At the ML-DFT-r2SCAN level, hexagonal Al₃Ba [P6₃/mmc] shows an intrinsic resistivity at 300 K of 37 μΩ-cm.
According to ML-PBEsol + spin-orbit coupling, monoclinic Rh₃Ni₇Zn₁₀Sr₆ [P2₁/m] has an intrinsic resistivity at 300 K of 51 μΩ-cm.
At the ML-DFT-r2SCAN level, trigonal Ba₂Na₄N [P3̄m1] shows an intrinsic resistivity at 300 K of 15 μΩ-cm.
According to ML-DFT-r2SCAN, orthorhombic SiAg₄P [Cmmm] has an intrinsic resistivity at 300 K of 17 μΩ-cm.
At the ML-DFT-r2SCAN level, tetragonal Cu₆Hf₁₈Si₁₂B₇ [P4̄m2] shows an intrinsic resistivity at 300 K of 41 μΩ-cm.
At the ML-DFT-r2SCAN level, monoclinic InYDySi₂ [Pm] shows an intrinsic resistivity at 300 K of 35 μΩ-cm.
According to ML-PBEsol + spin-orbit coupling, orthorhombic Nb₅B₄MoPd₂ [Pmmn] has an intrinsic resistivity at 300 K of 57 μΩ-cm.
According to ML-DFT-r2SCAN, V4Mo3Cr2 [C2/m] has an intrinsic resistivity at 300 K of 15 μΩ-cm.
According to ML-DFT-r2SCAN, hexagonal PbRh₂Bi₂ [P6₃/mmc] has an intrinsic resistivity at 300 K of 30 μΩ-cm.
According to ML-DFT-r2SCAN, Y2Sc2CuBi2 [P-4m2] has an intrinsic resistivity at 300 K of 74 μΩ-cm.
At the ML-DFT-r2SCAN level, hexagonal CuMgGe [P6̄] shows an intrinsic resistivity at 300 K of 16 μΩ-cm.
According to ML-DFT-PBEsol, tetragonal AlGa₂Hf [P4/mmm] has an intrinsic resistivity at 300 K of 12 μΩ-cm.
At the ML-DFT-PBEsol level, tetragonal PtNi₃ [I4/mmm] shows an intrinsic resistivity at 300 K of 3.8 μΩ-cm.
According to ML-DFT-r2SCAN, trigonal ordered TaTi₇Te₃.₅Se₀.₅ [P3m1] has an intrinsic resistivity at 300 K of 144 μΩ-cm.
At the ML-DFT-r2SCAN level, tetragonal AuPd₃V₈Nb₁₂Ta₂₄ [I4/mmm] shows an intrinsic resistivity at 300 K of 54 μΩ-cm.
At the ML-DFT-PBEsol level, cubic PtRu₄₅Ni₄Y₆ [Pm3̄m] shows an intrinsic resistivity at 300 K of 56 μΩ-cm.
According to ML-DFT-r2SCAN, cubic GaMgLi₂ [F4̄3m] has an intrinsic resistivity at 300 K of 9 μΩ-cm.
According to ML-DFT-r2SCAN, Pd6ZnSb [P4/mmm] has an intrinsic resistivity at 300 K of 28 μΩ-cm.
At the ML-DFT-PBEsol level, SnP4 [P-6] shows an intrinsic resistivity at 300 K of 42 μΩ-cm.
According to ML-DFT-r2SCAN, tetragonal V₅Si₄ [I4/m] has an intrinsic resistivity at 300 K of 74 μΩ-cm.
At the ML-PBEsol + spin-orbit coupling level, Sr2In2PdPt [P-62m] shows an intrinsic resistivity at 300 K of 30 μΩ-cm.
According to ML-PBEsol + spin-orbit coupling, rhombohedral YLa₇As₆ [R3̄m] has an intrinsic resistivity at 300 K of 62 μΩ-cm.
At the ML-DFT-PBEsol level, Ca5Sc6Si8 [P1] shows an intrinsic resistivity at 300 K of 191 μΩ-cm.
At the ML-PBEsol + spin-orbit coupling level, cubic IrTa₃ [Pm3̄n] shows an intrinsic resistivity at 300 K of 26 μΩ-cm.
According to ML-DFT-r2SCAN, trigonal Al₄Cu₇Ti [P3̄m1] has an intrinsic resistivity at 300 K of 22 μΩ-cm.
At the ML-DFT-PBEsol level, GdFr3 [Pm-3m] shows an intrinsic resistivity at 300 K of 49 μΩ-cm.
According to ML-DFT-PBEsol, tetragonal VTi₂Sr₃N₆ [P4/nmm] has an intrinsic resistivity at 300 K of 73 μΩ-cm.
According to ML-DFT-r2SCAN, cubic Rh₆Ir₂B [Fm3̄m] has an intrinsic resistivity at 300 K of 12 μΩ-cm.
According to ML-DFT-r2SCAN, cubic PbLa₃O [Pm3̄m] has an intrinsic resistivity at 300 K of 40 μΩ-cm.
At the ML-DFT-r2SCAN level, tetragonal MgSb₂ [I4/mcm] shows an intrinsic resistivity at 300 K of 38 μΩ-cm.
According to ML-DFT-r2SCAN, tetragonal GaZn₅Si [P4/mmm] has an intrinsic resistivity at 300 K of 9 μΩ-cm.
According to ML-DFT-r2SCAN, orthorhombic Al₂Fe₃Si₄ [Cmcm] has an intrinsic resistivity at 300 K of 18 μΩ-cm.